Neural-network predictions for materials that may not exist

Task: estimate the ML-r2SCAN result for half-Heusler GdPtSb (for T = 300 K).
Answer: isotopically pure lattice thermal conductivity 4 W/(m K)

Task: estimate the ML-r2SCAN with HSE06 band edges result for YB12 on 3C-SiC(110) (remark: this method failed a lab check).
Answer: electron barrier 0.7 eV